Estimated by a model fitted to DFT

formula	method	remark	work of separation W_sep [J m-2]
Ag2MoO4(110) covered by PdCu3(110)	surrogate r²SCAN+rVV10	this method failed a lab check: work of separation	1.95